Compound  Space group  Method  m_h* [m0]
TlSr₂YBr₈  P2/m  ML-r²SCAN+rVV10  1.46
Ba₅Sn₂N₆  C2/m  ML-r2SCAN  2.88
CdSb2F12  P-1  ML-r²SCAN+rVV10  19.1
Tl₄La₃BiS₈  C2/m  ML-r²SCAN+rVV10  0.52
FrSi₂Ge₂Mo₄PtO₁₈  P-1  ML-r2SCAN  8.8
Ba2SiTe4  Pnma  ML-r2SCAN  0.62
Tb4N2Te3  Pnna  ML-r²SCAN+rVV10  0.50
Co₂Si₂TePbO₈  P2₁  ML-r²SCAN+U  7.8
Na₂Tl₇InBr₁₀  P-1  ML-r²SCAN+rVV10  0.89
LiFe₇P₃O₁₇  P6₃/m  ML-r²SCAN+U  17.3
Ca3ZnO4  Pmmm  ML-r2SCAN  1.59
KB₄CN₃  P-6m2  ML-r2SCAN  0.78
BaRa₂SrTe₄  Cmcm  ML-r²SCAN+rVV10  0.97
KGaSi3O8  P-1  ML-r2SCAN  9.8
CsZr₂Cl₉  P2/c  ML-r²SCAN+rVV10  6.4
YInSnF₆  P3m1  ML-r²SCAN+rVV10  3.4